Surrogate-model predictions for materials that may not exist

With ML-HSE06 on a learned potential's paths, we obtain for migration of the Bi vacancy in BiSrO2I in Pnma (ion charge: 2, path: the easiest) a barrier height for migration of 1.61 eV.
With ML-HSE06, we obtain for the (102) surface of Ga2AsN in I-42d (from the bulk band edges) an ionisation energy of 5.40 eV.
Calculations on the point defect Pt_Mg in MgS in Fm-3m (growth conditions giving the lowest defect formation energy) with ML-r2SCAN with HSE06 band edges (remark: further charges may be stable) yield a formation energy ΔE_f with the Fermi level at the center of the bandgap of 1.49 eV.
Calculations on Fe on Mo's site in BaMoO4 in I41/a (in the growth that favours it most) with ML-r2SCAN with HSE06 band edges (remark: further charges may be stable) yield a formation energy ΔE_f with the Fermi level at the center of the bandgap of 2.05 eV.
With ML-r2SCAN on a learned potential's paths, we obtain for migration of the O vacancy in W2LaKO8 in I-4 (ion charge: -2, path: the easiest) a barrier height for migration of 0.68 eV.
With ML-r2SCAN+rVV10, we obtain for the (001) surface of DyAgHCl4 in P-4 a surface energy σ of 0.22 J/m2.
Calculations on SrCl2(111) [Fm-3m] grown on CuAlO2(01-12) [R-3m] with ML-r2SCAN+rVV10 with HSE06 band edges yield a valence band step from CuAlO2 to SrCl2 of -2.23 eV.
With ML-r2SCAN+rVV10, we obtain for I-42d SiO2(101) on P63mc MoN(11-20) (remark: this method failed a lab check) an ideal work of separation of 2.43 J/m2.
Calculations on a (100) slab of ScAsO4 in I41/amd with ML-r2SCAN yield a surface energy σ of 0.67 J/m2.
With ML-r2SCAN with HSE06 band edges, we obtain for the point defect W_Si in ZnSiAsP in I212121 (remark: further charges may be stable) a (0/-) charge transition level above the VBM of 1.35 eV.
With ML-r2SCAN, we obtain for TiHf5C6 in P-3m1 a shear modulus μ of 189 GPa.
Calculations on Na4U3TiN8 in C2 with ML-r2SCAN yield a shear modulus μ of 58 GPa.
Calculations on the point defect N_O in NbGaBa2O6 in Fm-3m with ML-r2SCAN with HSE06 band edges (remark: further charges may be stable) yield a (0/-) charge transition level above the VBM of 1.69 eV.
With ML-r2SCAN+rVV10, we obtain for Ca2SbBr in R-3m a m_e* of 0.43 m_e.
Calculations on Ag at infinite dilution in Ta in Im-3m with ML-r2SCAN yield a solution enthalpy referenced to the pure solute element of 1.00 eV.
With ML-r2SCAN, we obtain for amorphous Ge72Cr28 oxide (remark: a learned potential made the glass) a static relative permittivity of 7.04.